Estimates, from a fitted model

# ML-estimated incompressibility [GPa]; ML-estimated Debye temperature [K]; ML-estimated modulus of rigidity [GPa]; ML-estimated melting point [kelvins]
CePt3Ge: 130 213 52 1594
Zn(CO)₂: 61 373 24.5 993
BaGa₂O₄ (barium gallate) [No. 62]: 80 359 37.9 1833
Be₂As [No. 194]: 90 490 52 1472
RbErF₄: 48 274 22.4 1256
Ta₆Ir₁₆Si₇: 280 278 106 2109
SnGeO₄: 220 614 113 1726
Cs₂ZrP₂: 21 159 10.2 1248
Co₄S: 170 369 59 1315
PrSbO₄: 140 421 62 1961
Cs₂Hf₂Ni₃S₈: 35 216 20.5 1563
Y0.992Gd0.008As0.994P0.006O4: 140 484 59 1916
PrCoSi₃: 110 457 72 1603
Al₀.₂₄Fe₀.₇₆O₂H: 150 630 70 1218
RhIO: 38 195 22.9 1171
Fe₂.₉₂₅Ca₀.₀₈₁Mg₀.₀₆₅₆Mn₀.₀₀₃₅Al₁.₉Si₃O₁₂: 180 713 94 1728
Al₆P [No. 166]: 80 474 41.4 987
Sr2Gd(PO3)2Br: 63 337 33.9 1648
Ba₀.₉₃Sr₂.₀₇MoNbO₈.₅ [No. 166]: 79 369 45.3 1738
CoMn: 170 466 91 1772
EuCrSb₃: 53 193 25.0 1148
Hg(SN)₂: 19 167 9.8 529
Ba₂Ta₅O₉: 200 428 113 2246
YSi₁₂Os₄ [No. 204]: 190 503 106 1851
Te₃Sb₂S₃H₁₂: 11 168 5.8 428
TiC₂W: 330 688 223 3123
Ga₂Re₇O₆: 230 305 75 1669
Pd₃K₂S₂: 38 204 16.7 1029
Ba2La2Se5: 46 208 23.6 1762
EuBa2As2: 35 187 20.6 1635
Sr₂BReO₆: 130 411 53 1753
Al₄As₂H₈PbS₁₆: 18 236 10.1 673